Estimates for ideal, clean interfaces

## I4/mcm Ta2Si(211) on I-4 Ti3Ge(110)
surrogate r2SCAN+rVV10 results
ideal work of separation (W_sep): 3.69 J m-2

## P63/mmc Ti2AlN(10-10) on P6/mmm SrAg5(10-10)
surrogate r2SCAN+rVV10 results
ideal work of separation (W_sep): 1.53 J m-2

## Ca(111) on ZnO(11−20) (wurtzite structure)
surrogate r2SCAN+rVV10 results
remark: this method failed a lab check: a work of adhesion's change between two substrates
separation work: 2.01 J m-2

## InGaP2(001) (P-4m2) [zincblende (100)] on CuInO2(11-20) (R-3m)
surrogate r2SCAN+rVV10 results
ideal work of separation (W_sep): 1 J m-2

## W(110)/WB(110) stack
surrogate r2SCAN+rVV10 results
remark: this method has passed no lab check, and failed one on pairs that react
separation work: 4.96 J m-2

## Ti2O(10-10) (P-3m1) on Hf3Al3C5(0001) (P6_3/mmc)
surrogate r2SCAN+rVV10 results
ideal work of separation (W_sep): 3.8 J m-2

## PdSi(011) (Pnma) on Si2N2O(100) (Cmc2_1)
surrogate r2SCAN+rVV10 results
remark: this method failed a lab check: work of separation
ideal work of separation (W_sep): 2.41 J m-2

## R-3m KTbS2(0001) on P-3m1 ThCu2P2(10-11)
surrogate r2SCAN+rVV10 results
ideal work of separation (W_sep): 0.53 J m-2

## NiAl(110) (Pm-3m) on LaPd3(100) (Pm-3m)
surrogate r2SCAN+rVV10 results
ideal work of separation (W_sep): 3.44 J m-2

## HoTl(110) (Pm-3m) on PrMg2(111) (Fd-3m)
surrogate r2SCAN+rVV10 results
ideal work of separation (W_sep): 1.92 J m-2

## Cmcm NiB(010) on Fd-3m ZnCr2O4(100)
surrogate r2SCAN+rVV10 results
remark: this method failed a lab check: work of separation
ideal work of separation (W_sep): 1.46 J m-2

## C2/m Ta2Te3(20-1) on Pnma Ni3B(010)
surrogate r2SCAN+rVV10 results
ideal work of separation (W_sep): 1.81 J m-2